A machine-learned model estimated all of the following values to approximate the stated functional; they are not calculations or measurements. Some random noise has been added.

The ML-predicted DFT-HSE06 result for the incremental binding energy (separate cluster and interstitial minus the combined complex, all neutral) of the complex formed when gold at an interstitial site joins the AlV complex in diamond-cubic Ge (Fd3̄m) is 4.0 eV.
For Sr(001) deposited over fluorine at 1.38 monolayer coverage on Ti-terminated Ti5Si3(0001) (remark: not checked against measurements), the relaxed work of adhesion expected from ML-predicted DFT-r2SCAN is about 1.2 J m⁻².
The ML-predicted DFT-r2SCAN energy of segregation (dopant at the optimal interface site minus dopant in the semiconductor) for a single carbon interstitial at an interface site in the HfGe2/Si(110) stack (remark: an idealized interface) is -2.1 eV.
In ML-predicted DFT-HSE06, the binding energy of the complex (positive if bound) for neutral pair from neutral constituents associated with a defect pair of Al-site Nb and O-site Si in rhombohedral LaAlO3 is about 3.4 eV.
Here the E_bind (neutral defects, positive = bound) for In substituting for Ce neighboring H substituting for O (In_Ce–H_O) in ceria (CeO₂) (Fm-3m, no. 225) is given by ML-predicted DFT-HSE06 as 0.2 eV.
The short answer is that the ML-predicted r²SCAN+rVV10 relaxed work of adhesion for the Sb(0001)/C54-type TiSi2(001) boundary decorated with oxygen at 1.11 monolayer coverage (remark: this method has passed no lab check, and failed one on pairs that react) is 0.5 J m⁻².
The ML-predicted r²SCAN+rVV10 result for the relaxed separation work of the Pd(001)/SnO2(101) stack with 3.7 atoms of carbon per square nanometre between the layers (remark: this method failed a lab check: a work of adhesion's change between two substrates) is 1.4 J m⁻².
The ML-predicted r²SCAN+rVV10 data give the work of separation (relaxed, with the impurity staying on whichever surface gives the lower energy) for Sb(0001) on Sr-terminated SrMoO3(001) with 9.6 atoms/nm² of boron trapped beneath the film (remark: this method has passed no lab check, and failed one on pairs that react) as about 0.7 J m⁻².
